{"compound": "Li2CN2", "space_group": "R-3, #148", "method": "ML-r2SCAN", "optical permittivity ε_opt": 2.65}